Estimated by a model fitted to DFT

{"formula": "Aem2 Ta3S2(010) on P4/nmm CuMnAs(001)", "xc": "ML-estimated r²SCAN+rVV10", "interfacial work of separation [J/m^2]": 1.17}
{"formula": "PbTe(110) (Fm-3m) covered by GeSe(001) (Pnma)", "xc": "ML-estimated r²SCAN+rVV10", "interfacial work of separation [J/m^2]": 0.38}
{"formula": "Im-3m Fe(111) on Fd-3m C(111)", "xc": "ML-estimated r²SCAN+rVV10", "remark": "this method failed a lab check: work of separation", "interfacial work of separation [J/m^2]": 3.98}
{"formula": "P4/nmm CaHCl(001) on Ibam Na3AgO2(001)", "xc": "ML-estimated r²SCAN+rVV10", "interfacial work of separation [J/m^2]": 0.23}